# Properties predicted by machine learning for materials that may not exist (not calculations)

* monoclinic CoThCl6 (P21/m, no. 11): ML-r²SCAN+U+rVV10 electron effective mass 37 electron masses
* non-crystalline C-H-Y-N (33 at.% H, 18 at.% Y and 10 at.% N, balance C, mass density 2.450 g cm⁻³): ML-r²SCAN+rVV10 (remark: a learned potential made the glass) formation energy -0.37 eV/atom
* hexagonal C (0001)/tetragonal BAsO4 (100): ML-r²SCAN+rVV10 with HSE06 band edges (remark: this method failed a lab check) electron barrier 0.51 eV
* K2RuCl2F4 (C2/m): ML-r2SCAN meta-GGA formation energy -2.22 eV per atom
* hexagonal WS2 (0001) grown on cubic YMg (111): ML-r²SCAN+rVV10 (remark: this method failed a lab check) work of separation 1.32 J/m²
* rhombohedral YbZn4GaSi16Ni8Ru2 (R-3m, no. 166): ML-r2SCAN meta-GGA estimated band gap 0.00 eV
* orthorhombic ZnScN (Amm2, no. 38): ML-r2SCAN meta-GGA shear modulus 70 GPa
* non-crystalline B0.167C0.833:H (46 at.% H, mass density 1.763 g cm⁻³): ML-r²SCAN+rVV10 (remark: a learned potential made the glass) Young's modulus 108 GPa
* orthorhombic MoRu3P2 (Pmc21, no. 26), (110)-oriented surface: ML-r2SCAN meta-GGA adsorption energy of F by r2SCAN -1.24 eV
* 1L PtTe2 in contact with NbC (100): ML-r²SCAN+rVV10 unrelaxed work of separation 0.88 J/m²
* In2Te3 (P6122), Te migration by the vacancy mechanism, charge: 1, path: the easiest: ML-HSE06 on a learned potential's paths migration barrier 0.91 eV
* a-Si0.7Ta0.3O2.15 gate dielectric on InP: ML-r²SCAN with hybrid band edges (remark: a learned potential made the glass; this method failed a lab check) electron barrier 2.89 eV
* Pd-ended delafossite-type PdCoO2 (0001) covered by V (110): ML-r²SCAN+rVV10 (remark: this method failed a lab check) work of separation 6.11 J/m²
* Hg0.1875Mg0.8125S/AlAs0.6875P0.3125 heterostructure on GaAs(001): ML-HSE06 + SOC (remark: this method failed a lab check) hole barrier from the first layer into the second -1.43 eV
* orthorhombic UZr2As (Cmc21, no. 36): ML-r2SCAN meta-GGA phonon-limited resistivity at 300 K 142 μΩ cm
* ScH2 on top of InP (100): ML-r²SCAN with HSE06 band edges (remark: this method failed a lab check) electron barrier 0.14 eV
* MgTeO4·H2O (C2/c): ML-HSE06 hybrid DFT electronic permittivity 2.89
* monoclinic RbBe2Sb3O10 (C2/c, no. 15): ML-r2SCAN meta-GGA formation energy -1.93 eV per atom
* tetragonal HgMgSe2 (I-42d, no. 122), Hg_{i}, growth conditions giving the lowest defect formation energy: ML-r²SCAN+rVV10 with HSE06 band edges (remark: further charges may be stable) formation energy with Fermi level in mid gap 1.00 eV
* Cs2BaSiO4 (P21/c), interstitial O: ML-r²SCAN with HSE06 band edges (remark: further charges may be stable) transition level above valence band (0/-1) 2.56 eV
* Ca2RuC18H18Br6 (P-3): ML-r²SCAN+rVV10 hole mass 4.9 m_e
* Cu3ZnB (R-3m): ML-r2SCAN meta-GGA estimated band gap 0.00 eV
* orthorhombic Sr2BN2F (Pnma, no. 62), (210)-oriented surface, from the bulk band edges: ML-HSE06 hybrid DFT ionization energy 4.42 eV
* HgZnS2 (I-42d): ML-G0W0 with spin-orbit coupling estimated band gap 1.69 eV